Estimated by a model fitted to DFT

P6$_3$/mmc TaS$_2$(0001) covered by R$\bar{3}$m Pt$_3$Te$_4$(0001) by ML-estimated r2SCAN+rVV10 => work of separation W$_{sep}$ 0.45 J/m²
Fd$\bar{3}$m Si(110) covered by P6/mmm YbSi$_2$(10$\bar{1}$1) by ML-estimated r2SCAN+rVV10 (remark: this method failed a lab check: work of separation) => work of separation W$_{sep}$ 2.08 J/m²
P6$_3$/mmc Ta$_4$AlC$_3$(0001) covered by P$\bar{6}$2m TaN(11$\bar{2}$0) by ML-estimated r2SCAN+rVV10 => work of separation W$_{sep}$ 4.38 J/m²
Im-3m Fe(110) on I4/mcm W5Si3(110) by ML-estimated r2SCAN+rVV10 => work of separation W$_{sep}$ 4.67 J/m²
F-43m CdS(110) on F-43m VFeSb(110) by ML-estimated r2SCAN+rVV10 => work of separation W$_{sep}$ 1.92 J/m²
Fm$\bar{3}$m LuN(100) covered by R$\bar{3}$m BaTiF$_6$(10$\bar{1}$0) by ML-estimated r2SCAN+rVV10 => work of separation W$_{sep}$ 0.8 J/m²
Au(001)/W$_5$Si$_3$(101) (W5Si3 structure) interface by ML-estimated r2SCAN+rVV10 (remark: this method has passed no lab check, and failed one on pairs that react) => work of separation W$_{sep}$ 3.05 J/m²
P6$_3$/mmc Cd(10$\bar{1}$0) covered by Pm$\bar{3}$m YPt$_3$(110) by ML-estimated r2SCAN+rVV10 => work of separation W$_{sep}$ 3.39 J/m²